Properties predicted by machine learning for materials that may not exist:

C16H20N2 (P21/c)
functional: ML-HSE06 hybrid DFT
ε_inf: 2.82

MgCdSi2P4 (I-4)
functional: ML-r2SCANh
ε_inf: 8.2

Li4Ru2SbAsS8 (P1)
functional: ML-r2SCAN meta-GGA
r2SCAN electronic dielectric constant: 7.99

lithium copper aluminum hydride LiCuAlH6 (P321)
functional: ML-r2SCAN meta-GGA
ε_inf: 4.70

KMnO(PO4) (P212121)
functional: ML-HSE06 hybrid DFT
ε_inf: 3.16

RaSrMg2As2H2O10 (P-3m1)
functional: ML-HSE06 hybrid DFT
ε_inf: 2.91

Be13C5N2 (R3m)
functional: ML-r2SCAN meta-GGA
ε_inf: 6.57

K7RbBr8F32 (P41212)
functional: ML-r2SCAN meta-GGA
ε_inf: 2.30